Output of a DFT surrogate for materials that may not exist.

## ML MoTe2/Nb(100) interface
ML-r²SCAN+rVV10 with HSE06 band edges results
remark: this method failed a lab check
n-type Schottky barrier height: 0.7 eV

## F-43m CuI(100) on P4/nmm InBi(001)
ML-r²SCAN+rVV10 results
remark: this method failed a lab check
work of separation: 0.4 J/m²

## amorphous Si64Sr36 oxynitride with 9% N
ML-HSE results
remark: a learned potential made the glass
estimated band gap including tail states: 4.7 eV

## amorphous In2O3-ZnO-Ga2O3-SiO2 (24.4 mol% ZnO, 13 mol% SiO2 and 8.9 mol% Ga2O3, balance In2O3)
ML-r²SCAN+rVV10 results
remark: a learned potential made the glass
Young's modulus E: 104 GPa

## LaxBi1−xLuO3 (x = 0.5)/NaSbO3 heterojunction, coherently strained to (001)-oriented NaNbO3
an ML model of a dielectric-dependent hybrid + SOC results
remark: this method failed a lab check
valence band step from NaSbO3 to La0.5Bi0.5LuO3: 2.0 eV

## orthorhombic Ba2SrO3 (Immm), Ru incorporated on the Sr sublattice, in the growth that favours it most
ML-r²SCAN with HSE06 band edges results
remark: further charges may be stable
midgap formation energy: 1.6 eV

## rhombohedral Ga2O3(0001) on a hexagonal SrIn2P2(0001) substrate
ML-r²SCAN+rVV10 results
remark: this method failed a lab check
work of separation: 1.3 J/m²

## cubic Cu5Sn (F-43m), (211)-oriented surface
ML-r²SCAN results
vacuum work function: 4.5 eV

## triclinic Y3AgSiSe7 (P-1), at 300 K
ML-r²SCAN+rVV10 results
isotope-pure lattice thermal conductivity (LTC): 0.9 W/mK

## Sr2Zr2AlIr (I4/mmm)
ML-r²SCAN results
estimated band gap: 0.0 eV

## cubic Se (Fm-3m), dilute Ge dopant
ML-r²SCAN results
solution enthalpy referenced to the pure solute element: -0.5 eV

## triclinic Ba3Ca3ZnHgO8 (P-1)
ML-r²SCAN results
formation energy per atom: -2.5 eV/atom

## trigonal Mn16Ni2Ge10B3 (P3m1)
ML-r²SCAN results
average linear thermal expansion coefficient at 300 K: 15 ppm/K

## triclinic Pt2Ag13 (P-1)
ML-r²SCAN results
bulk modulus K: 120 GPa

## amorphous Bi56Mo22Ba22 oxide
ML-r²SCAN with HSE06's shift results
remark: a learned potential made the glass; this method failed a lab check
estimated Eg (Tauc): 3.5 eV

## ML MoSe2/W(111) interface
ML-r²SCAN+rVV10 results
Wad (unrelaxed): 1.7 J/m²